Surrogate-model predictions for possibly hypothetical materials (not simulated directly):

compound & symmetry & theory & result \\
\hline
Th3NiGe3 & C2/m & ML-r2SCAN meta-GGA & R at λ = 633 nm 51.0 % \\
ScAgZnCa & F-43m, cubic & ML-r2SCAN meta-GGA & longitudinal sound velocity v$_{L}$ 4.42 km s⁻¹ \\
Li$_{2}$TaF$_{7}$ & C2/c, monoclinic & ML-r²SCAN + spin-orbit coupling & r2SCAN band gap with spin-orbit coupling 6.35 eV \\
Hf$_{5}$GaGe & I-4, tetragonal & ML-r2SCAN meta-GGA & electronic density of states at the Fermi level N(E$_{F}$) 0.63 per eV per atom \\